ML-r²SCAN+rVV10 predicts that melt-quenched amorphous La0.53B0.29Ca0.18O1.03N0.26 (remark: a learned potential made the glass) has a formation energy of -2.97 eV atom⁻¹.
ML-r²SCAN+rVV10 gives melt-quenched amorphous ZrO2–Ga2O3–SrO (51.8 mol% ZrO2, 17.6 mol% Ga2O3, 30.6 mol% SrO) (remark: a learned potential made the glass) a formation energy of -3.11 eV atom⁻¹.
ML-r²SCAN+rVV10 gives melt-quenched amorphous Te40Ag28Ge17Si15 (remark: a learned potential made the glass) a formation energy of 0.06 eV atom⁻¹.
ML-r²SCAN+rVV10 predicts that melt-quenched amorphous Te33Sb32Ga31Se4 (remark: a learned potential made the glass) has a formation energy of -0.15 eV atom⁻¹.
ML-r²SCAN+rVV10 gives amorphous Hf51Si49 oxynitride with 49% N (remark: a learned potential made the glass) a formation energy of -2.33 eV atom⁻¹.
ML-r²SCAN+rVV10 predicts that amorphous Sb48Hf43Ba9 oxynitride with 44% N (remark: a learned potential made the glass) has a formation energy of -1.93 eV atom⁻¹.
ML-r²SCAN+rVV10 predicts that melt-quenched amorphous Si0.47B0.46La0.07O1.08N0.44 (remark: a learned potential made the glass) has a formation energy of -2.26 eV atom⁻¹.
ML-r2SCAN gives a-Co94B3Zr3 (remark: a learned potential made the glass) a formation energy of 0.08 eV atom⁻¹.